compound & symmetry & case & theory & remark & result \\
\hline
hexagonal MoTe2 (0001) covered by cubic Cr3Si (100) & - & - & ML-r2SCAN+rVV10 & this method failed a lab check & work of separation 1.34 J/m² \\
cubic LaN (100) deposited on orthorhombic Ca2GeO4 (101) & - & - & ML-r2SCAN+rVV10 with HSE06 band edges & - & valence offset (film less substrate) 3.59 eV \\
NbCoPt6 & C2/m & - & ML-r2SCAN meta-GGA & - & phonon-limited resistivity at 300 K 29.3 μΩ cm \\
BaAl4Pa2O12 & I4/m & - & ML-r2SCAN meta-GGA & - & electronic permittivity 3.78 \\
Na2PbO3 & Cmc21 & - & ML-r2SCAN meta-GGA & - & bulk modulus 54 GPa \\
hexagonal CuScO2 (10-10) deposited on hexagonal ZnO (10-10) & - & - & ML-r2SCAN+rVV10 with HSE06 band edges & - & valence offset (film less substrate) 1.16 eV \\
CdP2 & I4122 & point defect As(P), in the growth environment that most promotes this defect & ML-r2SCAN with HSE06 band edges & further charges may be stable & formation energy with Fermi level in mid gap 0.07 eV \\
YRh/GaN (10-10) & - & - & ML-r2SCAN with HSE06 band edges & this method failed a lab check & electron barrier 0.81 eV \\